However they are worded, all statements below give machine-learned estimates of the named method's results, not calculations or measurements. Some random noise has been added.

Within the ML-predicted r2SCAN+rVV10 approximation, the relaxed separation energy per unit area for Ni(111) in contact with Hf-ended SrHfO3(101) (orthorhombic perovskite structure) across an interface containing 8.3 F atoms per square nanometre (remark: this method failed a lab check: a work of adhesion's change between two substrates) takes the value 1.4 J/m2.
The ML-predicted r2SCAN+rVV10 value of the work of separation for the Ag(111)/TaN-ended ε-Fe2N-type Ta2N(-12-11) boundary decorated with Zr at a coverage of 0.20 ML (remark: this method has passed no lab check, and failed one on pairs that react) is 2.8 J/m².
For the pair binding energy (energy of the isolated neutral defects minus that of the neutral pair) for Y substituting for B and the Au_i defect in adjacent positions in the cubic BN lattice, the ML-predicted HSE06 value is 1.07 eV.
Within ML-predicted r2SCAN+rVV10, the work of adhesion (energy per area to part the interface into relaxed surfaces, leaving the impurity where the energy is lower) for W(110) bonded to TaN-ended tungsten carbide-type TaN(10-11) with 5.6 Mg atoms per square nanometre in between (remark: this method has passed no lab check, and failed one on pairs that react) comes to 2.6 J/m².
As for the Pd(001)-on-RuO2(100) (rutile structure) interface carrying an amount of O equivalent to 0.82 ML (remark: this method has passed no lab check, and failed one on pairs that react), the work of separation with ML-predicted r2SCAN+rVV10 comes out at 1.65 J/m².
We report the ML-predicted r2SCAN work of adhesion (energy per area to part the interface into relaxed surfaces, leaving the impurity where the energy is lower) for Co(0001) bonded to N-ended δ-MoN-type MoN(11-20) with N at a coverage of 0.48 ML in between (remark: not checked against measurements) as 0.9 J/m².
Property: defect-pair binding energy (all species neutral, positive for attraction); system: Cu on the Ge sublattice as a nearest neighbour of Co at an interstitial site in germanium; ML-predicted HSE06 value: 1.11 eV.
Turning to Cr(110) deposited over 3.7 Mg atoms per square nanometre on A-type sesquioxide-type La2O3(0001) (remark: not checked against measurements), the ML-predicted r2SCAN relaxed separation work amounts to 1.04 J/m2.
